RbLi7Si2O8 (C2/m) by ML-r2SCAN => hole Frohlich coupling 8.5
SnIn₄Te₇ (Pmn2₁) by ML-r2SCAN => vibrational free energy (200 K) -27.0 meV/atom
HgCaF₄ (I4/mcm) by ML-r2SCAN => Debye temperature 314 K
Cu₃Zn₃Ba₃Cs₃As₈ (C2/m) by ML-r2SCAN+rVV10 => permittivity at 633 nm (ε1) 9.7